# Approximate values from a learned model for materials that may not exist (not calculations)

ML-r2SCAN+rVV10 run on CdI3 (R-3c) finished: predicted VBM–CBM gap = 0.31 eV
ML-r2SCAN+rVV10 with HSE06 band edges run on P63/mmc Re(0001) on I-42m Cu2ZnGeSe4(001) (remark: this method failed a lab check) finished: φBn = 0.26 eV
ML-DFT-HSE06 run on InSb2Se4Cl (C2/m) finished: electronic contribution to the dielectric constant = 10.0
ML-r2SCAN with HSE06's shift run on amorphous Hf44Al31Si25 oxide (remark: a learned potential made the glass; this method failed a lab check) finished: predicted optical band gap (Tauc) = 5.88 eV
ML-DFT-r2SCAN run on Ag5InSn2 (I4/mmm), (In_Ag + Ag_In) defect complex, charge: 0 finished: energy required to interchange two atoms on nearby lattice sites = 0.12 eV
ML-DFT-r2SCAN run on Zr4BS3(120) (Cmmm) finished: E_vac − EF = 3.29 eV
ML-DFT-r2SCAN run on ErTa10Cu2Tc2 (P-1) finished: Drude plasma frequency = 3.05 eV
ML-DFT-PBEsol run on La2O5Mg3 (P4mm) finished: rigidity modulus = 75 GPa